Machine-learning estimates, not calculations

Within surrogate r²SCAN+rVV10, NiAs-type rhodium monotelluride (10-11) on a rhombohedral Bi4Te3(10-14) substrate (remark: this method failed a lab check: work of separation) is found to have an interfacial work of separation of 1.4 J m⁻². Within surrogate r²SCAN+rVV10, B2 SmRh(111) on a tetragonal Nb5Ge3(110) substrate is found to have an interfacial work of separation of 3.8 J m⁻². P-3m1 ZrS2(0001) on I-42m Cu2CdSiTe4(001) was studied in surrogate r²SCAN+rVV10, where its interfacial work of separation equals 0.4 J m⁻². nickel(001) on top of lead fluoride (110) was studied in surrogate r²SCAN+rVV10 (remark: this method failed a lab check: a work of adhesion's change between two substrates), where its interfacial work of separation equals 0.9 J m⁻². cubic ScPt3(111) on a NaCl-type PaAs(100) substrate was studied in surrogate r²SCAN+rVV10, where its interfacial work of separation equals 3.2 J m⁻². P6/mmm LaCu2(0001) on P63/mmc Ti(10-11) was studied in surrogate r²SCAN+rVV10, where its interfacial work of separation equals 3.6 J m⁻². Within surrogate r²SCAN+rVV10, cadmium(0001) on top of strontium molybdate (001) (remark: this method failed a lab check: a work of adhesion's change between two substrates) is found to have an interfacial work of separation of 0.4 J m⁻². Within surrogate r²SCAN+rVV10, Pm-3n Nb3Pt(110) on C2/c LaNbO4(010) (remark: this method failed a lab check: work of separation) is found to have an interfacial work of separation of 1.9 J m⁻². hexagonal lead iodide (0001) [4H polytype] on a rhombohedral AgScO2(01-12) substrate was studied in surrogate r²SCAN+rVV10, where its interfacial work of separation equals 0.3 J m⁻². cubic iron(110) on a C11b TaNi2(001) substrate was studied in surrogate r²SCAN+rVV10, where its interfacial work of separation equals 4.4 J m⁻². tetragonal platinum(II) sulfide (101) on a cubic barium magnesium tungstate (100) substrate was studied in surrogate r²SCAN+rVV10, where its interfacial work of separation equals 0.9 J m⁻². Within surrogate r²SCAN+rVV10, orthorhombic Ag3PSe4(010) on an anti-K2NiF4-type Ca4P2O(101) substrate is found to have an interfacial work of separation of 1.1 J m⁻².